A fitted model's guesses for materials that may not exist (not calculations)

ML-r²SCAN+rVV10 with HSE06 band edges run on C (0001) [P63/mmc] on a CdSe (100) [F-43m] substrate, lattice match 3 (remark: this method failed a lab check) finished: electron barrier height = 0.31 eV
ML-r²SCAN+rVV10 with HSE06 band edges run on LaBi (100) [Fm-3m] on a WSe2 (0001) [P63/mmc] substrate (remark: this method failed a lab check) finished: electron barrier height = 0.31 eV
ML-r²SCAN+rVV10 with HSE06 band edges run on YZn (100) [Pm-3m] on a CdSe (10-10) [P63mc] substrate, lattice match 4 (remark: this method failed a lab check) finished: electron barrier height = -0.26 eV
ML-r²SCAN+rVV10 with HSE06 band edges run on P42/mnm RuO2(100) on P63/mmc K3Sb(10-10), fit 4 (remark: this method failed a lab check) finished: electron barrier height = 0.47 eV
ML-r²SCAN+rVV10 with HSE06 band edges run on Nb5Si3 (100) [I4/mcm] on a ThS2 (001) [Pnma] substrate (remark: this method failed a lab check) finished: electron barrier height = 0.05 eV
ML-r²SCAN+rVV10 with HSE06 band edges run on ThNi2 (0001) [P6/mmm] on a BaSnO3 (100) [Pm-3m] substrate (remark: this method failed a lab check) finished: electron barrier height = -0.71 eV
ML-r²SCAN+rVV10 with HSE06 band edges run on Ta3B2 (100) [P4/mbm] on a CuAlO2 (01-12) [R-3m] substrate (remark: this method failed a lab check) finished: electron barrier height = 1.37 eV
ML-r²SCAN+rVV10 with HSE06 band edges run on Nb5Te4 (100) [I4/m] on an InGaAs2 (100) [P-4m2] [zincblende (110)] substrate (remark: this method failed a lab check) finished: electron barrier height = 0.06 eV
ML-r²SCAN+rVV10 with HSE06 band edges run on Nb (100) [Im-3m] on a C (100) [Fd-3m] substrate (remark: this method failed a lab check) finished: electron barrier height = 4.15 eV
ML-r²SCAN+rVV10 with HSE06 band edges run on FeNi3 (100) [Pm-3m] on a Mg2PN3 (100) [Cmc21] substrate (remark: this method failed a lab check) finished: electron barrier height = 2.99 eV
ML-r²SCAN+rVV10 with HSE06 band edges run on NdCd (110) [Pm-3m] on an In6WO12 (0001) [R-3] substrate (remark: this method failed a lab check; 4f levels left out) finished: electron barrier height = -0.14 eV
ML-r²SCAN+rVV10 with HSE06 band edges run on Fe2B (101) [I4/mcm] on a CaWO4 (101) [I41/a] substrate, lattice match 2 (remark: this method failed a lab check) finished: electron barrier height = 1.44 eV
ML-r²SCAN+rVV10 with HSE06 band edges run on Nb3Se4 (10-10) [P63/m] on a RbNdSe2 (10-14) [R-3m] substrate (remark: this method failed a lab check; 4f levels left out) finished: electron barrier height = 0.62 eV
ML-r²SCAN+rVV10 with HSE06 band edges run on HfSi (001) [Pnma] on a BaTiO3 (100) [P4mm] substrate (remark: this method failed a lab check) finished: electron barrier height = 0.17 eV
ML-r²SCAN+rVV10 with HSE06 band edges run on NbB2 (10-11) [P6/mmm] on a ZrO2 (111) [Fm-3m] substrate (remark: this method failed a lab check) finished: electron barrier height = 1.33 eV
ML-r²SCAN+rVV10 with HSE06 band edges run on NiMnSb (111) [F-43m] on an Al2O3 (0001) [R-3c] substrate (remark: this method failed a lab check) finished: electron barrier height = 4.17 eV